Properties predicted by machine learning for known or invented materials (not simulated directly)

At the ML-r²SCAN level, Ta2Zn7MoPt4 (space group Pmm2, orthorhombic) shows a plasma frequency along the direction where it is highest of 4.42 eV.